Estimates from a network trained on simulations for possibly hypothetical materials (not first-principles results).

[ML-r2SCAN+D3] Al19Sb8Se73 glass (at.%) (remark: a learned potential made the glass): predicted band gap (tail states excluded) = 1.39 eV
[ML-r2SCAN] Ag1 Ge1 S7 Y3 [P6_3], 300 K: phonon thermal conductivity of the isotopically pure crystal = 1.61 W m-1 K-1
[ML-HSE06] Sb4 Sr1 Te2 [Pnma], (100) surface, from the bulk band edges: ionization potential (IP) = 4.44 eV
[ML-DD-r2SCANH with spin-orbit coupling] C4H8N2O2 [Pbca]: predicted bandgap energy = 8.36 eV
[an ML model of a dielectric-dependent hybrid + spin-orbit coupling] BiGaO3/KTa0.25Nb0.75O3 interface, pseudomorphic on BaSn0.5Ge0.5O3(001) (remark: this method failed a lab check): E_c(KTa0.25Nb0.75O3) - E_c(BiGaO3) = -0.71 eV
[ML-r2SCAN+rVV10 with HSE06 band edges] VN(100) contact on cubic GeTe(110) (remark: this method failed a lab check): n-SBH = 0.04 eV
[ML-r2SCAN+rVV10 with HSE06 band edges] Bi(0001)–monolayer antimonene interface (remark: this method failed a lab check): n-SBH = 0.56 eV
[ML-r2SCAN] Ca2 Mo4 N3 W3 [Fm-3m]: bulk modulus = 231 GPa